Machine-learning estimates, not calculations

| Formula | Method | Remark | W_sep [J/m^2] |
|---|---|---|---|
| molybdenum(110) on a CrB-type vanadium monoboride (111) substrate | ML-predicted r2SCAN+rVV10 | this method has passed no lab check, and failed one on pairs that react | 5.2 |
| zirconia(101) (P4_2/nmc)/SrMg2N2(0001) (P-3m1) interface | ML-predicted r2SCAN+rVV10 | - | 1.8 |
| chrome carbide (100) (Pnma)/lanthanum yttrium oxide (100) (Pnma) interface | ML-predicted r2SCAN+rVV10 | this method failed a lab check: work of separation | 2.1 |
| tantalum nitride (100) (Fm-3m)/Nb6C5(021) (C2/m) interface | ML-predicted r2SCAN+rVV10 | - | 2.7 |
| CuAl(10-1) (C2/m)/dicobalt boride (101) (I4/mcm) interface | ML-predicted r2SCAN+rVV10 | - | 4 |
| Cmc21 Rb2Se3(110) on I41/a SrMoO4(101) | ML-predicted r2SCAN+rVV10 | - | 0.5 |
| Ti3AlC(111) (Pm-3m)/Hf3Al3C5(0001) (P6_3/mmc) interface | ML-predicted r2SCAN+rVV10 | - | 3.3 |
| Mo2GaC(0001) (P6_3/mmc)/molybdenum digermanide (001) (Pnma) interface | ML-predicted r2SCAN+rVV10 | - | 4.3 |
| YMg(110) (Pm-3m)/titanium dioxide (101) (I4_1/amd) interface | ML-predicted r2SCAN+rVV10 | this method failed a lab check: work of separation | 2.3 |
| C2/m Sr2Ru3O10(10-1) on P21/c Ca3WO6(001) | ML-predicted r2SCAN+rVV10 | this method failed a lab check: work of separation | 1.6 |
| HfIr3(100) (Pm-3m)/Ir2Si(001) (Pnma) interface | ML-predicted r2SCAN+rVV10 | - | 5 |
| manganese bismuth (10-10) (P6_3/mmc)/calcium fluoride (110) (Fm-3m) interface | ML-predicted r2SCAN+rVV10 | this method failed a lab check: work of separation | 0.3 |
| antimony telluride (0001) (R-3m)/barium orthovanadate (0001) (R-3m) interface | ML-predicted r2SCAN+rVV10 | - | 0.3 |
| gold(100) (Fm-3m)/Ti2AlC(0001) (P6_3/mmc) interface | ML-predicted r2SCAN+rVV10 | - | 4.3 |
| chromium tetraboride (001) (Pnnm)/magnesium(10-10) (P6_3/mmc) interface | ML-predicted r2SCAN+rVV10 | - | 2.5 |
| barium tritelluride (100) (P-42_1m)/barium aluminate (0001) (P6_322) interface | ML-predicted r2SCAN+rVV10 | - | 0.4 |